A fitted model's guesses for possibly hypothetical materials.

When AlAs0.3125P0.6875/In0.4375Al0.125Ga0.4375P on Al0.25Ga0.75As(001) is calculated with ML-HSE06+SOC (remark: this method failed a lab check), the VBO (AlAs0.3125P0.6875 relative to In0.4375Al0.125Ga0.4375P) is -0.22 eV. When a substitutional O impurity at the As site (O_As) in GaCa4LiAs4 (No. 8) is calculated with ML-HSE (remark: further charges may be stable), the ε(0/-) − Ev is 0.80 eV. We ran ML-HSE on Fe2CaSrSi2 (No. 14) and found that its high-frequency dielectric constant is 15.9. We ran ML-r2SCAN+rVV10 with HSE06 band edges on a Bi(0001) coating on V2O5(001) (shcherbinaite structure) and found that its electron Schottky barrier is 0.55 eV. We ran ML-HSE06+SOC on the ZnxCd1−xSe (x = 0.375)/AlAs1−xPx (x = 0.125) heterojunction, (001) orientation, at the in-plane lattice constant of InP (remark: this method failed a lab check) and found that its VBO (Zn0.375Cd0.625Se relative to AlAs0.875P0.125) is -0.48 eV. We ran ML-r²SCAN on Al24Ge5TcO48 (No. 10) and found that its shear elastic modulus is 107 GPa. We ran ML-r2SCAN+U on MnCaSeO4 (No. 123) and found that its electron band mass is 0.79 m_0. We ran ML-HSE06 on a learned potential's paths on Bi vacancy diffusion in Ta2Bi5O12 (No. 12) (ion charge: 3, path: the easiest) and found that its E_mig is 1.62 eV. We ran an ML model of a dielectric-dependent hybrid+SOC on the SrZrxSn1−xO3 (x = 0.25)/NaSbO3 heterojunction, (001) orientation, at the in-plane lattice constant of SrSnO3 (remark: this method failed a lab check) and found that its VBO (SrZr0.25Sn0.75O3 relative to NaSbO3) is -0.08 eV. When BaRa2Mg3Te6 (R-3c) is calculated with ML-r2SCAN and r2SCAN+rVV10, the high-frequency dielectric constant is 5.87. We ran ML-r²SCAN on PtPd7Al2Sc10 (No. 123) and found that its estimated energy gap is 0.00 eV. We ran ML-r²SCAN on Ti3Au on an amorphous ZrO2 substrate (remark: a learned potential made the glass) and found that its work per unit area to separate the interface without relaxation is 3.84 J/m². We ran ML-r²SCAN on the (100) surface of Au2MgS2 (No. 92) (from the bulk band edges) and found that its VBM depth below vacuum is 5.72 eV. We ran ML-r²SCAN on Sb on InAlP2(001) and found that its areal energy density of the interface is 0.57 J/m². We ran ML-r2SCAN with HSE06 band edges on antisite O on the N sublattice (O_N) in Ti2ON2 (No. 1) (growth conditions most conducive to defect formation) (remark: further charges may be stable) and found that its formation energy for EF in the middle of the band gap is -0.89 eV. When the ZnxCd1−xSe (x = 0.375)/Al0.9375Ga0.0625As0.6875Sb0.3125 heterojunction, (001) orientation, at the in-plane lattice constant of GaSb is calculated with ML-HSE06+SOC (remark: this method failed a lab check), the VBO (Zn0.375Cd0.625Se relative to Al0.9375Ga0.0625As0.6875Sb0.3125) is -0.85 eV. We ran ML-HSE on the (021) surface of AsP3C2O14 (No. 9) (from the bulk band edges) and found that its VBM depth below vacuum is 10.51 eV. When dysprosium on the indium site in InF₃ (R3̄c) is calculated with ML-HSE (remark: further charges may be stable; 4f levels left out), the ε(+/0) − Ev is 1.45 eV. When the (510) surface of NpAc3O7 (No. 63) (from the bulk band edges) is calculated with ML-r2SCAN+U, the VBM depth below vacuum is 4.52 eV. When Ni5Pd2Mn (No. 55) is calculated with ML-r²SCAN, the unscreened plasma frequency is 5.52 eV. We ran ML-r²SCAN on Pb-doped Pd at 600 K and found that its free energy of grain boundary segregation is -0.34 eV. We ran ML-r²SCAN on non-crystalline Ge30Sb24As24Te22 (remark: a learned potential made the glass) and found that its εs is 30.7. We ran ML-r²SCAN on the (103) surface of Ga4MgY5 (No. 123) and found that its work function is 3.51 eV. We ran ML-r2SCAN+rVV10 with HSE06 band edges on SiC2N4(100) grown on ScAlN2(110) [wurtzite (10-10)] and found that its VBO (SiC2N4 relative to ScAlN2) is -0.89 eV. When Gd4Si2O7N2 (No. 14) is calculated with ML-HSE, the estimated energy gap is 4.55 eV. When Ba0.5Ca0.5HfO3/PbTiO3 on LaScO3(001) is calculated with an ML model of a dielectric-dependent hybrid+SOC (remark: this method failed a lab check), the CBO (PbTiO3 relative to Ba0.5Ca0.5HfO3) is -2.18 eV. We ran ML-r2SCAN+rVV10 on Os2InAlO8 (No. 36) and found that its estimated energy gap is 0.50 eV. We ran ML-HSE on LiTlSrO3 (P21/m) and found that its high-frequency dielectric constant is 4.13. When C15H10Cl2O (No. 2) is calculated with ML-r²SCAN, the isotropic average of the lattice thermal conductivity tensor at 300 K without isotopic disorder (phonon Boltzmann equation, r2SCAN meta-GGA) is 1.47 W/(m K). We ran ML-r²SCAN on crystalline Ti3Tl on an amorphous ZrO2 substrate, with 4.5 O/nm² at the interface (remark: a learned potential made the glass) and found that its work per unit area to separate the interface without relaxation is 3.77 J/m². When Nb5Se4(110)/Th(111) is calculated with ML-r2SCAN+rVV10 (remark: this method failed a lab check), the work of separation is 1.83 J/m². When Y2CaSe2S2 (No. 10) is calculated with ML-r²SCAN, the electron band mass is 0.49 m_0.